# Machine-learning estimates

Within ML-r2SCAN+U, V$_{2}$CrRbO$_{7}$ (No. 13) (remark: without LO-TO splitting) is found to have a highest-frequency Γ mode without LO–TO splitting of 983 cm⁻¹.
In$_{2}$Sb$_{2}$S (No. 166) was studied in ML-DFT-r2SCAN, where its bare plasma frequency ω$_{pl}$ equals 2.02 eV.
Cr$_{3}$W (2 0 $\bar{1}$) (No. 12) was studied in ML-DFT-r2SCAN, where its WF equals 4.06 eV.
Within ML-DFT-r2SCAN, Zr6NbRh2 (C2/m) is found to have a bare plasma frequency ω$_{pl}$ of 3.38 eV.
Within ML-DFT-r2SCAN, Cs$_{2}$SiTe$_{3}$ (1 1 $\bar{1}$) (No. 12) is found to have a VBM depth below vacuum of 4.15 eV.
Ho4Rh6O19 (I23) was studied in ML-DFT-HSE06 (remark: 4f levels left out), where its estimated bandgap energy equals 0.06 eV.
Rh$_{6}$Zr$_{2}$C (3 3 1) (No. 225) was studied in ML-RPBE, where its RPBE adsorption energy of OH equals -1.04 eV.
the In$_{0.375}$Ga$_{0.625}$P$_{0.125}$Sb$_{0.875}$–In$_{0.6875}$Al$_{0.3125}$As$_{0.6875}$P$_{0.3125}$ heterointerface on InP(001) was studied in ML-HSE06 + SOC (remark: this method failed a lab check), where its hole barrier from In$_{0.375}$Ga$_{0.625}$P$_{0.125}$Sb$_{0.875}$ into In$_{0.6875}$Al$_{0.3125}$As$_{0.6875}$P$_{0.3125}$ equals 1.13 eV.